Surrogate-model predictions

| crystal | functional | remark | work of separation [J/m²] |
|---|---|---|---|
| CuInSe2 (101) (I-42d) covered by Mo (110) (Im-3m) | ML-estimated r²SCAN+rVV10 | this method failed a lab check: work of separation | 2.6 |